Learned estimates of DFT results for materials that may not exist

Zr4Ti2CdAs6Pd7 (space group I4/mmm) by ML-DFT-r2SCAN → enthalpy of formation -0.9 eV atom⁻¹
ThSnSe₃ (space group P2₁/c, no. 14), (001) face by ML-r²SCAN+D4 → VBM depth below vacuum 5.3 eV
glassy Co₆₉Zr₂₆Cr₅ (at.%) by ML-DFT-r2SCAN (remark: a learned potential made the glass; the modulus is about 15% above a fully relaxed glass's) → Young's modulus (Y) 123 GPa
Pr₃Au₇As₄ (space group C2/m, no. 12) by ML-DFT-r2SCAN → enthalpy of formation -0.7 eV atom⁻¹
BaCaNF (space group R3m) by ML-DFT-r2SCAN → static dielectric constant κ 21
La₂PdCu (space group C2/m, no. 12) by ML-DFT-r2SCAN → enthalpy of formation -0.5 eV atom⁻¹
SmSnF₇ (space group P2₁, no. 4) by ML-DFT-r2SCAN → static dielectric constant κ 6.2
Ba₆YMgAg₂ (space group Pmma, no. 51) by ML-DFT-r2SCAN → estimated energy gap 0.0 eV
BL NbNi₂Te₃ by ML-r²SCAN+rVV10 (remark: this method failed a lab check) → separation energy per unit area 0.36 J m-2
Ba₁₀Mg₅W₃Mo₂O₃₀ (space group I4/m, no. 87) by ML-DFT-r2SCAN → average electron effective mass 1.9 m0
Cs₈Cu₇HgBr₂₃ (space group C2/c, no. 15) by ML-r²SCAN+rVV10 → average electron effective mass 5 m0
La₂ScCrS₆ (space group P2₁/c, no. 14) by ML-DFT-HSE06 → estimated energy gap 2.1 eV
Hf₃In₄Ga₂O₁₅ (space group P1̄, no. 2) by ML-DFT-r2SCAN → high-frequency dielectric constant ε_∞ (r2SCAN) 4.4
Li6Cd2ZnSi3Se12 (space group Pc) by ML-DFT-r2SCAN → high-frequency dielectric constant ε_∞ (r2SCAN) 4.9
SrB₂Se₄ (space group Cc, no. 9), neutral Se vacancy (VSe), Se-rich by ML-DFT-r2SCAN → defect formation enthalpy ΔH_f 2.7 eV
KLaMgWO₆ (space group Pc, no. 7), (110) face by ML-DFT-r2SCAN → VBM depth below vacuum 5.2 eV
P4mm BaTiO3(100) on Pa-3 PtP2(100) by ML-r²SCAN+rVV10 with HSE06 band edges → VBM of BaTiO₃ relative to PtP₂ -2.1 eV
Ge₉As₄₈Te₁₄S₂₉ glass (at.%) by ML-r²SCAN+D3 (remark: a learned potential made the glass) → energy of formation 0.0 eV atom⁻¹
In₂Ga₃N₅ (space group P3m1, no. 156), neutral N vacancy (VN), N-rich by ML-DFT-r2SCAN → defect formation enthalpy ΔH_f 0.4 eV
(Ta₂O₅)₀.₆₅(La₂O₃)₀.₃₅ glass by ML-r²SCAN+rVV10 (remark: a learned potential made the glass) → formation energy E_f -3.3 eV atom⁻¹
Co2Si on Si(110), with segregated As by ML-r²SCAN with HSE06 band edges (remark: this method failed a lab check) → n-type barrier height 0.4 eV
ZrO₂–BaO glass (78 mol% ZrO₂, 22 mol% BaO) by ML-r²SCAN with HSE06's shift (remark: a learned potential made the glass; this method failed a lab check) → estimated Tauc gap 5.2 eV
Si₀.₉₇B₀.₀₃O₁.₁N₀.₅₉ glass by ML-r²SCAN+rVV10 (remark: a learned potential made the glass) → dens. 2.5 g/cm3
cubic RuAl (111)/monoclinic HgCdO₂ (111̄) by ML-r²SCAN+rVV10 with HSE06 band edges (remark: this method failed a lab check) → n-type barrier height 0.0 eV